Surrogate-model predictions for known or invented materials (not calculations):

Q: What does ML-r2SCAN+rVV10 give for monoclinic KBiP2S6 (#4)?
A: The longitudinal sound velocity is 3.08 km s⁻¹.

Task: estimate the ML-r2SCAN result for Co11Si2Ge2B6Pt3 (P3m1).
Answer: longitudinal sound velocity 5.99 km s⁻¹

Q: What does ML-r2SCAN give for orthorhombic RbGeO2 (#62)?
A: The longitudinal sound velocity is 3.71 km s⁻¹.

Task: estimate the ML-r2SCAN result for Zn2SiAu3 (P-4).
Answer: longitudinal sound velocity 3.44 km s⁻¹

Q: What does ML-r2SCAN+rVV10 give for monoclinic MnNbS4 (#12)?
A: The longitudinal sound velocity is 4.21 km s⁻¹.

Q: What does ML-r2SCAN+rVV10 give for La3Bi2Sb (P6/mmm)?
A: The longitudinal sound velocity is 3.60 km s⁻¹.

Task: estimate the ML-r2SCAN result for U2Al14Zn7Ir (Cmcm).
Answer: longitudinal sound velocity 5.33 km s⁻¹

Task: estimate the ML-r2SCAN result for tetragonal TcPt8 (#139).
Answer: longitudinal sound velocity 4.38 km s⁻¹

Q: What does ML-r2SCAN give for cubic MnIn12Co2Pd4Pt5 (#215)?
A: The longitudinal sound velocity is 3.91 km s⁻¹.

Q: What does ML-r2SCAN give for rhombohedral RhHf3Cu6 (#148)?
A: The longitudinal sound velocity is 4.47 km s⁻¹.

Task: estimate the ML-r2SCAN result for YTmZnS4 (P21/m).
Answer: longitudinal sound velocity 4.84 km s⁻¹

Task: estimate the ML-r2SCAN result for GaSi23 (P-31c).
Answer: longitudinal sound velocity 7.99 km s⁻¹